ML estimates for known or invented materials (not calculations):

We ran ML-r²SCAN+rVV10 on amorphous Al62Sc38 oxide (remark: a learned potential made the glass) and found that its Young's modulus is 143 GPa.
When molybdenum disilicide-structured WSi₂ (001) with a Rh (001) overlayer is calculated with ML-r²SCAN+rVV10 (remark: this method failed a lab check), the work of separation W_sep is 5.45 J/m2.
When hexagonal YCu₅ (112̄1) on a cubic Mg₂Sn (110) substrate is calculated with ML-r²SCAN+rVV10 (remark: this method failed a lab check), the work of separation W_sep is 1.97 J/m2.
When CsLiAg2Cl4 [I222] is calculated with ML-HSE06 hybrid DFT, the predicted energy gap is 3.18 eV.
We ran ML-r2SCAN meta-GGA on CuTi₂F₁₁ [C2/c, no. 15] and found that its hole effective mass mh* is 14.1 m0.
We ran ML-r2SCAN meta-GGA on Ra₂Ni₃CuAs₄ [P4̄m2, no. 115] and found that its shear modulus G is 38.5 GPa.
When rutile-structured RuO₂ (110) with a Tl (0001) overlayer is calculated with ML-r²SCAN+rVV10 (remark: this method failed a lab check), the work of separation W_sep is 1.50 J/m2.
We ran ML-HSE06 on a learned potential's paths on Sr migration by the vacancy mechanism in SrLa2O4 [Pnma] (charge: 2, path: the easiest) and found that its diffusion barrier is 0.79 eV.
We ran ML-r2SCAN meta-GGA on SrCuSb [P6₃/mmc, no. 194] (remark: without LO-TO splitting) and found that its highest phonon wavenumber at q = 0 (without LO–TO splitting) is 178 cm⁻¹.
When amorphous Ge₂₀Sb₃₄Sn₁₆Te₃₀ is calculated with ML-r²SCAN+rVV10 (remark: a learned potential made the glass), the volumetric mass density is 5.97 g/cm3.
When FeTiTa4O12 [C2] is calculated with ML-r²SCAN+U, the electron effective mass is 3.5 m0.
When the interchange of one Zr atom and one Ti atom in Zr₇TiO₁₆ [P1, no. 1] (charge: 0) is calculated with ML-r2SCAN meta-GGA, the formation energy of a pair of neighbouring anti-site defects is -0.15 eV.
When amorphous Si₀.₇₉Mg₀.₂₁O₁.₇₉ is calculated with ML-r²SCAN+rVV10 (remark: a learned potential made the glass), the Young's modulus is 73 GPa.
We ran ML-r2SCAN meta-GGA on amorphous Cu₆₅Ta₃₅ (remark: a learned potential made the glass; the modulus is about 15% above a fully relaxed glass's) and found that its Young's modulus is 117 GPa.
When Se on P's site in Sr3P4 [Fdd2] is calculated with ML-r²SCAN+rVV10 with HSE06 band edges (remark: further charges may be stable), the trap level Et − Ev (0/+1) is 0.59 eV.
We ran ML-r²SCAN+rVV10 on SO [Pnnm, no. 58] and found that its enthalpy of formation is -0.70 eV/atom.
We ran ML-r²SCAN+rVV10 on amorphous Sr₀.₇₆Ti₀.₂₄O₁.₂₄ (remark: a learned potential made the glass) and found that its energy of formation ΔEf is -3.20 eV/atom.
We ran ML-HSE06 hybrid DFT on the Bi vacancy in Bi₂O₂(SO₃) [Aem2, no. 39] (remark: further charges may be stable) and found that its trap level Et − Ev (0/+1) is 0.74 eV.
When K₄LiMgTaNiAs₄ [I222, no. 23] is calculated with ML-r2SCAN meta-GGA, the predicted energy gap is 0.74 eV.
We ran ML-r²SCAN+rVV10 on the SnS monolayer/Ga (010) interface and found that its work of separation without relaxation is 0.96 J/m2.
When amorphous La₀.₇₇Si₀.₂₃OxNy (N/(N+O) = 0.15) is calculated with ML-r²SCAN with HSE06's shift (remark: a learned potential made the glass; this method failed a lab check), the predicted Tauc-plot optical bandgap is 3.88 eV.
We ran ML-r2SCAN meta-GGA on U₃V₁₆W₃N₈ [P2₁, no. 4] and found that its shear modulus G is 125 GPa.
When Sn on S's site in LiAg2SbSeS3 [P21/c] is calculated with an ML model of the study of a defect (r²SCAN, against HSE06's band edges) (remark: further charges may be stable), the ΔEf of the defect at midgap under optimal growth conditions for its formation is 2.66 eV.
When amorphous Ge₂₈Se₄₇Si₂₅ is calculated with ML-r²SCAN+rVV10 (remark: a learned potential made the glass), the volumetric mass density is 3.98 g/cm3.